ML estimates for materials that may not exist (not simulated directly).

ML-r²SCAN predicts that rhombohedral Zr3Al4C6 (zirconium aluminum carbide) (space group R-3m) has a R(650 nm) of 35.3 %.